Surrogate-model predictions for real and hypothetical materials (not first-principles results):

Sc16V7PtO40 in Pna21, V vacancy, in the growth that favours it most by ML-r2SCAN with HSE06 band edges (remark: further charges may be stable) -> defect formation energy E^f for a mid-gap Fermi level 2.55 eV